Output of a DFT surrogate:

ML-r2SCAN on a learned potential's paths run on tetragonal V4SiBi15S21 (I4/m, tetragonal), sulfur vacancy diffusion, path: the easiest finished: migration barrier = 1.0 eV
ML-r2SCAN on a learned potential's paths run on orthorhombic SrSi2O2N2 (Pbcn, orthorhombic), strontium vacancy diffusion, ion charge: 2, path: the easiest finished: migration barrier = 1.2 eV
ML-r2SCAN+U on a learned potential's paths run on cubic Mn2Pm2O7 (Fd-3m, cubic), promethium interstitial migration, ion charge: 3, path: the easiest finished: migration barrier = 2.9 eV
ML-r2SCAN on a learned potential's paths run on rhombohedral LaAlO3 (LAO) (R-3c, rhombohedral), lanthanum interstitial migration, ion charge: 3, path: the easiest finished: migration barrier = 0.8 eV
ML-HSE06 on a learned potential's paths run on monoclinic Ag2S2O5 (Cm, monoclinic), sulfur vacancy diffusion, ion charge: -1, path: the easiest finished: migration barrier = 0.8 eV
ML-r2SCAN on a learned potential's paths run on monoclinic C7H10O5 (P2_1, monoclinic), oxygen vacancy diffusion, ion charge: -2, path: the easiest finished: migration barrier = 0.9 eV
ML-r2SCAN+U on a learned potential's paths run on tetragonal NiF2 (nickel(II) fluoride) (P4_2/mnm, tetragonal), fluorine vacancy diffusion, ion charge: -1, path: the easiest finished: migration barrier = 0.8 eV
ML-r2SCAN on a learned potential's paths run on orthorhombic NbAsS (Immm, orthorhombic), sulfur vacancy diffusion, path: the easiest finished: migration barrier = 1.6 eV
ML-r2SCAN on a learned potential's paths run on hexagonal NCu7 (P-6m2, hexagonal), copper vacancy diffusion, path: the easiest finished: migration barrier = 0.5 eV
ML-r2SCAN on a learned potential's paths run on LaYTi2O7 (P212121), O migration by the interstitial mechanism, charge: -2, path: the easiest finished: migration barrier = 0.7 eV
ML-HSE06 on a learned potential's paths run on monoclinic Th3Y4Te12 (Cm, monoclinic), tellurium interstitial migration, path: the easiest finished: migration barrier = 0.6 eV
ML-HSE06 on a learned potential's paths run on monoclinic AlAsO4 (aluminium arsenate) (C2/m, monoclinic), aluminum vacancy diffusion, ion charge: 3, path: the easiest finished: migration barrier = 1.8 eV
ML-r2SCAN+rVV10 on a learned potential's paths run on monoclinic Ga2In2As3N (Pm, monoclinic), indium interstitial migration, path: the easiest finished: migration barrier = 0.6 eV
ML-r2SCAN on a learned potential's paths run on orthorhombic Ru2Ba3O7 (Ccce, orthorhombic), oxygen vacancy diffusion, path: the easiest finished: migration barrier = 1.6 eV
ML-HSE06 on a learned potential's paths run on Sr5Ti3Si2O15 (P21), O migration by the vacancy mechanism, charge: -2, path: the easiest finished: migration barrier = 0.6 eV
ML-HSE06 on a learned potential's paths run on triclinic C8H13NO3 (P-1, triclinic), oxygen vacancy diffusion, ion charge: -2, path: the easiest finished: migration barrier = 1.0 eV